Estimates, from a fitted model

For each compound: ML-estimated thermal conductivity κ [W/(m K)]; ML-estimated formation energy [eV/atom]; ML-estimated atomic volume [Å³]
Fe5P4: 6.2, -0.51, 11.84
CuHgI4: 0.61, -0.34, 36.2
CoTeAs: 8.0, -0.31, 18.08
Ga5Bi3: 7.6, -0.05, 24.9
TlRe3ICl12: 0.77, -0.79, 27.1
Cr1.27CuSn0.73S4: 1.35, -0.70, 18.34
Tl3PS3 (R3m): 0.450, -0.39, 26.1
CoBiCl2O: 1.19, -1.1, 19.80
Ba2GeO4: 2.17, -2.8, 17.03
YSbSe3 (Pnma): 0.92, -1.1, 26.7
TbYbO3: 3.38, -3.8, 13.67
YNiYb: 6.6, -0.29, 24.3
V4GeTe4: 1.91, -0.49, 21.8
K2GeI4: 0.409, -1.1, 41.3
Yb3Ni5O12: 4.06, -2.1, 10.54
CaSiP2: 7.7, -0.8, 21.2